Within ML-r2SCAN meta-GGA, Bi3ScSe6 [P21/c, No. 14] is found to have a high-frequency dielectric constant ε_∞ (r2SCAN) of 13.3.
VOF3 [R-3] was studied in ML-HSE06 hybrid DFT, where its high-frequency dielectric constant equals 2.53.
thallium antimony sulfide [P21/c, No. 14] was studied in ML-HSE06 hybrid DFT, where its high-frequency dielectric constant equals 9.0.
Within ML-HSE06 hybrid DFT, CuGaPS4 [I-4, No. 82] is found to have a high-frequency dielectric constant of 5.89.